ML-r²SCAN gives Sc2MnCuC (P4/mmm, no. 123) a ρ0λ product of 19.2 ×10⁻¹⁶ Ω m².
ML-r²SCAN gives Zr4InGaC2 (P-6m2, no. 187) a ρ0λ product of 20.9 ×10⁻¹⁶ Ω m².
ML-r²SCAN predicts that Y5AgPd4 (P4/mmm) has a ρ0λ product of 10.8 ×10⁻¹⁶ Ω m².
ML-r²SCAN gives NbCr2P (Cmcm, no. 63) a ρ0λ product of 22.8 ×10⁻¹⁶ Ω m².
ML-r²SCAN gives MgPd5Zn4 (P4/mmm) a ρ0λ product of 11.9 ×10⁻¹⁶ Ω m².
ML-r²SCAN gives Y5Hf5Ga6C2 (P-1, no. 2) a ρ0λ product of 37.8 ×10⁻¹⁶ Ω m².
ML-r²SCAN predicts that SrNi2Ge2 (C2/m, no. 12) has a ρ0λ product of 16.7 ×10⁻¹⁶ Ω m².
ML-r²SCAN gives HfLa3Fe8 (R3m, no. 160) a ρ0λ product of 22.6 ×10⁻¹⁶ Ω m².
ML-r²SCAN predicts that La2HfZn4Ag6 (P2_1/m, no. 11) has a ρ0λ product of 20.4 ×10⁻¹⁶ Ω m².
ML-r²SCAN predicts that Sr2Ca2GdAlZn21 (P3, no. 143) has a ρ0λ product of 22.5 ×10⁻¹⁶ Ω m².
ML-r²SCAN gives Hf2As2SeO (Imm2, no. 44) a ρ0λ product of 106 ×10⁻¹⁶ Ω m².
ML-r²SCAN predicts that YZn12Cu (P4/mmm) has a ρ0λ product of 13.3 ×10⁻¹⁶ Ω m².
ML-r²SCAN predicts that VPd9Mg2 (P4/mmm, no. 123) has a ρ0λ product of 13.5 ×10⁻¹⁶ Ω m².
ML-r²SCAN predicts that YCuAl (Pnma) has a ρ0λ product of 17.4 ×10⁻¹⁶ Ω m².
ML-r²SCAN predicts that WPt6Ca (P4/mmm, no. 123) has a ρ0λ product of 24.9 ×10⁻¹⁶ Ω m².
ML-r²SCAN predicts that WCu9Zn2 (P4/mmm) has a ρ0λ product of 12.6 ×10⁻¹⁶ Ω m².
ML-r²SCAN gives Zr5Co2Pd (Cm, no. 8) a ρ0λ product of 23.9 ×10⁻¹⁶ Ω m².
ML-r²SCAN predicts that Dy6Zn23 (R32) has a ρ0λ product of 23.6 ×10⁻¹⁶ Ω m².
ML-r²SCAN predicts that FeNiZn (C2/m) has a ρ0λ product of 9.4 ×10⁻¹⁶ Ω m².
ML-r²SCAN gives Hf2SnIn (P4/mmm) a ρ0λ product of 12.7 ×10⁻¹⁶ Ω m².
ML-r²SCAN predicts that La6PtAu (P2_12_12, no. 18) has a ρ0λ product of 32.8 ×10⁻¹⁶ Ω m².
ML-r²SCAN gives Cr4ZnInN2 (P-6m2, no. 187) a ρ0λ product of 34.3 ×10⁻¹⁶ Ω m².
ML-r²SCAN predicts that SrAgInSn2 (I-4m2, no. 119) has a ρ0λ product of 34.1 ×10⁻¹⁶ Ω m².
ML-r²SCAN+rVV10 predicts that Ba3Cu4Sb4 (C2/m, no. 12) has a ρ0λ product of 71 ×10⁻¹⁶ Ω m².